# ML estimates

When the Y_{Ba} defect in tetragonal ZrBa2O4 in I4/mmm, no. 139 is calculated with ML-DFT-HSE06 (remark: further charges may be stable), the (+1/0) level relative to the valence band maximum is 4.67 eV. When the Mg_{Pb} defect in orthorhombic MgPbF4 in Cmc21, no. 36 is calculated with ML-DFT-HSE06 (remark: further charges may be stable), the (+1/0) level relative to the valence band maximum is 1.17 eV. We ran ML-r2SCAN with HSE06 band edges on the Ca_{V} defect in tetragonal V2CaS6 in I41/amd, no. 141 (remark: further charges may be stable) and found that its (+1/0) level relative to the valence band maximum is 0.53 eV. When the Mo_{As} defect in tetragonal SnMgAs2 in I-42d, no. 122 is calculated with ML-DFT-HSE06 (remark: further charges may be stable), the (+1/0) level relative to the valence band maximum is 0.37 eV. We ran ML-DFT-HSE06 on Mg on Na's site in Na14Cd2O9 in P-3 (remark: further charges may be stable) and found that its (+1/0) level relative to the valence band maximum is 2.82 eV. When N on O's site in Mg2SiO4 in Imma is calculated with ML-DFT-HSE06 (remark: further charges may be stable), the (+1/0) level relative to the valence band maximum is 1.35 eV. We ran ML-DD-RSH-CAM on the Va_{N} defect in monoclinic Al2Sr3N4 in C2/c, no. 15 (remark: further charges may be stable) and found that its (+1/0) level relative to the valence band maximum is 3.40 eV. When the F_{Te} defect in tetragonal barium tritelluride in P-421m, no. 113 is calculated with ML-DFT-HSE06 (remark: further charges may be stable), the (+1/0) level relative to the valence band maximum is 0.51 eV. When the H_{i} defect in tetragonal silver orthosilicate in P42/n, no. 86 is calculated with ML-r2SCAN with HSE06 band edges (remark: further charges may be stable), the (+1/0) level relative to the valence band maximum is 1.67 eV. We ran ML-DD-RSH-CAM on the O_{F} defect in tetragonal neodymium oxyfluoride in P4/nmm, no. 129 (remark: further charges may be stable; 4f levels left out) and found that its (+1/0) level relative to the valence band maximum is 1.21 eV. We ran ML-r2SCAN with HSE06 band edges on the Zr_{Tb} defect in hexagonal CuTb3SiSe7 in P63, no. 173 (remark: further charges may be stable; 4f levels left out) and found that its (+1/0) level relative to the valence band maximum is 1.65 eV. When the H_{i} defect in orthorhombic silver(III) oxide in Fdd2, no. 43 is calculated with ML-r2SCAN with HSE06 band edges (remark: further charges may be stable), the (+1/0) level relative to the valence band maximum is 1.65 eV. When the Si_{O} defect in monoclinic TiGa4O8 in C2/m, no. 12 is calculated with ML-r2SCAN with HSE06 band edges (remark: further charges may be stable), the (+1/0) level relative to the valence band maximum is 3.42 eV. When the Zr_{Zn} defect in monoclinic Zn2MoO7Te in P21, no. 4 is calculated with ML-DFT-HSE06 (remark: further charges may be stable), the (+1/0) level relative to the valence band maximum is 3.88 eV. We ran ML-DFT-HSE06 on the Cl_{S} defect in monoclinic Cu2Y4LiCsS8 in P21, no. 4 (remark: further charges may be stable) and found that its (+1/0) level relative to the valence band maximum is 2.33 eV. We ran ML-DFT-HSE06 on the Cl_{Se} defect in orthorhombic ordered MgSe0.8S0.2 in Immm, no. 71 (remark: further charges may be stable) and found that its (+1/0) level relative to the valence band maximum is 2.71 eV. We ran ML-r2SCAN with HSE06 band edges on interstitial Mg in MgZn2S3 in Cc (remark: further charges may be stable) and found that its (+1/0) level relative to the valence band maximum is 3.26 eV. We ran ML-DFT-HSE06 on Sb on Sn's site in ZnSnS3 in Pnma (remark: further charges may be stable) and found that its (+1/0) level relative to the valence band maximum is 1.23 eV. We ran ML-r2SCAN with HSE06 band edges on the Br_{Se} defect in orthorhombic Ag7TaAs2Se9 in Ama2, no. 40 (remark: further charges may be stable) and found that its (+1/0) level relative to the valence band maximum is 0.77 eV. We ran ML-DFT-HSE06 on the Ca_{i} defect in cubic BiCa3P in Pm-3m, no. 221 (remark: further charges may be stable) and found that its (+1/0) level relative to the valence band maximum is 0.86 eV. When Cl on O's site in Se10H12Ac2O16 in P21/c is calculated with ML-r2SCAN+rVV10 with HSE06 band edges (remark: further charges may be stable), the (+1/0) level relative to the valence band maximum is 1.92 eV. We ran ML-DD-RSH-CAM on Hf on Na's site in Na2HfO3 in C2/m (remark: further charges may be stable) and found that its (+1/0) level relative to the valence band maximum is 6.88 eV. When the Br_{Se} defect in monoclinic barium diselenide in C2/c, no. 15 is calculated with ML-DD-RSH-CAM (remark: further charges may be stable), the (+1/0) level relative to the valence band maximum is 1.05 eV. When interstitial Ga in YGaP8 in P21/c is calculated with ML-r2SCAN with HSE06 band edges (remark: further charges may be stable), the (+1/0) level relative to the valence band maximum is 0.90 eV.